Calculated results with some random noise added

{"compound": "polar orthorhombic HfO2", "system": "O vacancy in the first coordination shell of a vacancy left by a missing O atom", "method": "approximate HSE06", "+1/0 charge-state transition energy above the VBM [eV]": 3.67}